Estimates for ideal, clean interfaces

With ML-predicted r2SCAN+rVV10, we obtain for R3m InSe(0001) covered by I4₁/amd TbVO₄(100) a work of separation of 0.28 J/m².
With ML-predicted r2SCAN+rVV10, we obtain for Cmce Ga(111) covered by Fdd2 Y₃Ge₅(011) a work of separation of 1.51 J/m².
With ML-predicted r2SCAN+rVV10, we obtain for P2₁/m ZrS₃(001) covered by P4/mmm TaRu(101) (remark: this method failed a lab check: work of separation) a work of separation of 2.34 J/m².
Calculations on P-3m1 Sb2Te(0001) on P63/mmc C(0001) with ML-predicted r2SCAN+rVV10 yield a work of separation of 0.29 J/m².
With ML-predicted r2SCAN+rVV10, we obtain for Im-3m Li(110) on Fm-3m ScS(100) a work of separation of 0.75 J/m².
With ML-predicted r2SCAN+rVV10, we obtain for P63/mmc Tm(10-10) on Pnma Cr3C2(001) a work of separation of 3.6 J/m².
Calculations on P6₃/mmc TaS₂(0001) covered by P2₁3 PtAl(111) with ML-predicted r2SCAN+rVV10 yield a work of separation of 1.41 J/m².
Calculations on P4₂/mnm RuO₂(100) covered by Fm3̄m TiC(100) with ML-predicted r2SCAN+rVV10 yield a work of separation of 2.49 J/m².